Approximate values: calculated results with some random noise added.

The approximate r²SCAN functional places the interface segregation energy with respect to a bulk-like site in Si0.5Ge0.5 for In incorporated on Ge or Si sites at the boundary between the Si0.5Ge0.5 layer and the underlying Si(001) (0.84×10¹⁴ per cm²) (remark: the alloy is an ordered stand-in) at 0.1 eV.
With approximate HSE, the interface segregation energy with respect to a bulk-like site in Si0.5Ge0.5 for tellurium replacing germanium or silicon at the interface of Si0.5Ge0.5 grown on (001)-oriented germanium (1.55×10¹⁴ per cm²) (remark: the alloy is an ordered stand-in) is about 0.06 eV.
The entry for Cu_i at the In0.5Al0.5As/In0.5Ga0.5As(001) heterointerface (1.44×10¹⁴ per cm²) records the approximate r²SCAN interface segregation energy with respect to a bulk-like site in In0.5Ga0.5As as about -0.1 eV.
For reference, the approximate r²SCAN interface segregation energy with respect to a bulk-like site in Si0.5Ge0.5 for As incorporated on Ge or Si sites at the boundary between the Si0.5Ge0.5 layer and the underlying Si(111) (0.65×10¹⁴ per cm²) (remark: the alloy is an ordered stand-in) is 0.0 eV.
With exchange and correlation described by approximate r²SCAN, the segregation energy from bulk Si for substitutional Pb on the Si site at the GaP/Si(001) interface (1.69×10¹⁴ per cm²) is -0.10 eV.
Here the interface segregation energy with respect to a bulk-like site in Si0.5Ge0.5 for Zn incorporated on Ge or Si sites at the boundary between the Si0.5Ge0.5 layer and the underlying Si(111) (1.95×10¹⁴ per cm²) (remark: the alloy is an ordered stand-in) is given by approximate r²SCAN as about 0.04 eV.
When N_As or N_P at the In0.5Ga0.5As/InP(001) interface (1.43×10¹⁴ per cm²) is treated with approximate r²SCAN, the interface segregation energy with respect to a bulk-like site in In0.5Ga0.5As is about -0.09 eV.
In this work, the segregation energy from bulk Si for Br as an interstitial at the interface of Si0.5Ge0.5 on Si(110) (1.19×10¹⁴ per cm²) (remark: another sort of site lies lower; the alloy is an ordered stand-in) at the approximate r²SCAN level is about -0.20 eV.
Within approximate r²SCAN, the interface segregation energy with respect to a bulk-like site in GaAs for Be in place of Ga or In at the interface of In0.25Ga0.75As on GaAs(001) (0.78×10¹⁴ per cm²) comes to about -0.09 eV.
In approximate r²SCAN, the interface segregation energy with respect to a bulk-like site in In0.5Al0.5As associated with Si_Al, Si_Ga or Si_In at the In0.5Al0.5As/In0.5Ga0.5As(001) interface (0.72×10¹⁴ per cm²) is -0.24 eV.
[approximate HSE] The segregation energy from bulk Si for Be incorporated on Ge or Si sites at the boundary between the Si0.5Ge0.5 layer and the underlying Si(110) (1.19×10¹⁴ per cm²) (remark: the alloy is an ordered stand-in) is about -0.71 eV.
For reference, the approximate HSE segregation energy from bulk Si for C incorporated on Ge or Si sites at the boundary between the Si0.5Ge0.5 layer and the underlying Si(111) (1.95×10¹⁴ per cm²) (remark: the alloy is an ordered stand-in) is -0.15 eV.
The interface segregation energy with respect to a bulk-like site in InP obtained with approximate HSE for Mn_Al or Mn_In at the In0.5Al0.5As/InP(001) interface (1.43×10¹⁴ per cm²) is -0.05 eV.
With exchange and correlation described by approximate r²SCAN, the interface segregation energy with respect to a bulk-like site in Si0.5Ge0.5 for Se incorporated on Ge or Si sites at the boundary between the Si0.5Ge0.5 layer and the underlying Si(111) (0.65×10¹⁴ per cm²) (remark: the alloy is an ordered stand-in) is about -0.05 eV.
